Estimates, from a fitted model

For each compound: ML-estimated electrical resistivity [μΩ cm]; ML-estimated formation enthalpy [eV/atom]; ML-estimated average volume per atom [Å³]; ML-estimated bulk modulus [gigapascals]
Sn2Os | 48, -0.01, 20.1, 140
Au₂Mo₃SnFe₉Ho | 160, -0.10, 14.49, 170
Ru5BiB2 | 90, -0.07, 12.99, 230
PtPd2Si2 | 39, -0.65, 14.42, 190
Os₀.₉₆Ru₀.₀₄ | 9, -0.03, 14.01, 400
GdSi₄In₂Au | 69, -0.33, 20.2, 90
CsAl10 | 27, -0.04, 21.1, 55
Ni₂CoTmBr₂ | 75, -0.87, 19.42, 45